Machine-learning estimates, not calculations

With estimated r²SCAN+rVV10, we obtain for P4/mmm TiAl(101) grown on I4/mcm Mo₅Si₃(110) an interfacial work of separation of 3.91 J/m2.
Calculations on F-43m BN(100) on Pnma SrSnO3(010) with estimated r²SCAN+rVV10 yield an interfacial work of separation of 3.13 J/m2.
With estimated r²SCAN+rVV10, we obtain for P6₃/mmc Mg(101̄0) grown on P6₃/mmc Lu(101̄1) an interfacial work of separation of 2 J/m2.
With estimated r²SCAN+rVV10, we obtain for Fm3̄m Co₂MnSi(110) grown on Im3̄m Ta(111) an interfacial work of separation of 4.26 J/m2.
With estimated r²SCAN+rVV10, we obtain for P6/mmm TiB₂(0001) grown on Pnma Ru₄Si₃(001) an interfacial work of separation of 5.46 J/m2.
Calculations on R-3m Sb(0001) on Fm-3m LaMg3(100) with estimated r²SCAN+rVV10 yield an interfacial work of separation of 1.51 J/m2.
With estimated r²SCAN+rVV10, we obtain for Sr(001) on Al2O3(11−20) (corundum structure) (remark: this method failed a lab check: a work of adhesion's change between two substrates) an interfacial work of separation of 1.32 J/m2.
Calculations on orthorhombic perovskite-structured YAlO₃(010) covered by Sr(111) with estimated r²SCAN+rVV10 (remark: this method failed a lab check: a work of adhesion's change between two substrates) yield an interfacial work of separation of 2.39 J/m2.
Calculations on Fm3̄m PbF₂(111) grown on Fm3̄m Li₂Te(111) with estimated r²SCAN+rVV10 yield an interfacial work of separation of 0.55 J/m2.
Calculations on P3̄m1 HfTe₂(0001) grown on P4₂/mnm Ti₂N(110) with estimated r²SCAN+rVV10 yield an interfacial work of separation of 1.86 J/m2.
With estimated r²SCAN+rVV10, we obtain for Cmcm InPO₄(001) grown on Pm3̄m TlBr(110) an interfacial work of separation of 0.89 J/m2.
Calculations on P6₃/mmc Ti(0001) grown on Pm3̄m Cu₃Au(100) with estimated r²SCAN+rVV10 yield an interfacial work of separation of 4.34 J/m2.
With estimated r²SCAN+rVV10, we obtain for Pm3̄m Ni₃Si(111) grown on I4/mmm In(110) an interfacial work of separation of 2.26 J/m2.
Calculations on P6/mmm YCu5(10-10) on P6422 TaSi2(10-11) with estimated r²SCAN+rVV10 yield an interfacial work of separation of 2.89 J/m2.
With estimated r²SCAN+rVV10, we obtain for P6̄m2 NbN(101̄2) grown on P6̄2m TaN(112̄0) an interfacial work of separation of 3.96 J/m2.
With estimated r²SCAN+rVV10, we obtain for Pbcn FeAl₃Si₂(001) grown on I4̄2m Cu₂HgSiTe₄(001) (remark: this method failed a lab check: work of separation) an interfacial work of separation of 1.54 J/m2.